Estimates for ideal, clean interfaces

ML-r2SCAN+rVV10 run on HfIr3(111) on top of IrSi(010) finished: work of separation = 4.49 J/m2
ML-r2SCAN+rVV10 run on ZrRu(110) on top of NbGe2(10-10) finished: work of separation = 3.32 J/m2